Estimates, from a fitted model

For each compound: ML-estimated bandgap [eV]; ML-estimated formation enthalpy [eV atom⁻¹]; ML-estimated Young's modulus [GPa]
Ga0.06Al0.94CuS2 [I-42d]: 3.4 -0.99 94
Si(Cr3S4)2: 1.3 -0.84 80
ZrAs2S9: 2.0 -0.55 30.8
Al2AgAsSe2 [I-4m2]: 2.1 -0.69 64
Cs4Nb11N30: 1.8 -0.58 152
Ce2VZnO6: 1.3 -3.11 148
Co3Sn0.54In1.46S2: 0.40 -0.39 150
In2HgBi2PS9: 1.8 -0.45 42.5
InGeAgS4: 2.6 -0.54 44.3
Gd1.4Bi0.6S3O12: 5.1 -2.10 71
Mg0.01Fe1.99SiSe4: 0.73 -0.48 57
RbOsCuS3: 0.67 -0.65 42.7
MgCrSbO4: 2.6 -2.28 125
Ba3AlS4Cl0.95F0.05 [Pnma]: 4.1 -2.29 56
Zn4P2O: 1.4 -0.69 117
Cr0.95Ni0.05Pb2O5: 2.1 -1.51 45.1